Machine-learning estimates for possibly hypothetical materials (not simulated directly).

With ML-r2SCAN+rVV10, we obtain for Ba3 Se4 (I-43d) an average linear thermal expansivity at T = 300 K of 19 ppm/K.
Calculations on K4NaGd3Se3S7 (R3m) with ML-r2SCAN+rVV10, quasi-harmonic to first order yield a mean linear thermal expansion coefficient at 300 K from r2SCAN of 19 ppm/K.